Neural-network predictions for known or invented materials.

[ML-r2SCAN with spin–orbit coupling] FrTlI2 (space group R-3m, #166): α (VB spin splitting) = 0.000 eV Å
[ML-r2SCAN with spin–orbit coupling] NaTlZn2Cl6 (space group C2/c, #15): α (VB spin splitting) = 0.000 eV Å
[ML-r2SCAN with spin–orbit coupling] LiBaAgGeS4 (space group P-421m, #113): α (VB spin splitting) = 0.066 eV Å
[ML-r2SCAN with spin–orbit coupling] CsGaSb2 (space group Pna21, #33): α (VB spin splitting) = 0.316 eV Å
[ML-r2SCAN with spin–orbit coupling] Cs3InSb2 (space group Ibam): α (VB spin splitting) = 0.000 eV Å
[ML-r2SCAN with spin–orbit coupling] Ba4Sr(CN2)4F2 (space group P-1): α (VB spin splitting) = 0.000 eV Å
[ML-r2SCAN with spin–orbit coupling] C14H20Br3IO2 (space group C2/c, #15): α (VB spin splitting) = 0.000 eV Å
[ML-r2SCAN with spin–orbit coupling] Ca2RuO4 (space group P21/c, #14): α (VB spin splitting) = 0.000 eV Å
[ML-r2SCAN with spin–orbit coupling] GaCuO3 (space group Pbcm, #57): α (VB spin splitting) = 0.000 eV Å
[ML-r2SCAN with spin–orbit coupling] KNaTlF5 (space group C2/c, #15): α (VB spin splitting) = 0.000 eV Å
[ML-r2SCAN with spin–orbit coupling] C2H3RuO4 (space group C2/c, #15): α (VB spin splitting) = 0.000 eV Å
[ML-r2SCAN with spin–orbit coupling] BaRh2O4 (space group Pnma, #62): α (VB spin splitting) = 0.000 eV Å
[ML-r2SCAN with spin–orbit coupling] Na2Fe3As3H4O18 (space group P-1, #2): α (VB spin splitting) = 0.000 eV Å
[ML-r2SCAN with spin–orbit coupling] KInI2 (space group P4/mmm, #123): α (VB spin splitting) = 0.000 eV Å
[ML-r2SCAN with spin–orbit coupling] SrY2Te4 (space group P4/nmm): α (VB spin splitting) = 0.000 eV Å
[ML-r2SCAN with spin–orbit coupling] Cs2LiScF6 (space group Fm-3m, #225): α (VB spin splitting) = 0.000 eV Å